* In₀.₁₈₇₅Ga₀.₈₁₂₅As/Cd₀.₁₂₅Mg₀.₈₇₅S heterojunction grown on ZnSe(001): ML-HSE06 + spin-orbit coupling (remark: this method failed a lab check) hole barrier from the first layer into the second 2.40 eV
* Y2Hf2O5Se2 in I4/mmm, N on Se's site: ML-HSE06 hybrid DFT (remark: further charges may be stable) transition level above valence band (0/-1) 0.60 eV
* Be(0001) on ZnO(11−20) (wurtzite structure): ML-r2SCAN+rVV10 with HSE06 band edges electron barrier -0.13 eV
* film of monoclinic Al₂O₃ (100) on CuGaS₂ (110), lattice match 2: ML-r2SCAN+rVV10 (remark: this method failed a lab check) work of separation 0.36 J/m²
* SmCdB5O10 in P21/c: ML-r2SCAN meta-GGA hole mass 11.0 m_e
* BaAl₂Te₄ in I422, P_Te, at the defect's most favorable μ limit: ML-r2SCAN+rVV10 with HSE06 band edges (remark: further charges may be stable) formation energy with Fermi level in mid gap 1.19 eV
* BaSO₃NH₃ in P6₃, Nᵢ: ML-r2SCAN with HSE06 band edges (remark: further charges may be stable) transition level above valence band (+1/0) 1.96 eV
* AlCd₂InSbCl₈ in Pnna: ML-r2SCAN+rVV10 hole mass 4.7 m_e